Estimates, from a fitted model

For each compound: ML-estimated hardness [GPa]; ML-estimated thermal conductivity [W/(m K)]; ML-estimated Debye temperature Θ_D [K]; ML-estimated bulk modulus [GPa]
Nb0.99Rh0.01 is 1.0 43 269 170
Ir₀.₈Mo₀.₂ is 6.4 46 414 340
YbGe2 is 2.7 14 261 69
NdNi3C is 5.6 13 301 140
Hf2Sn is 5.6 13 269 120
Tl2Ge(AsS3)2 is 0.53 0.67 180 22
Ir₂NbCs₄Cl₁₇ is 1.1 0.60 130 11
Zn₁₂Mn is 3.0 36 311 80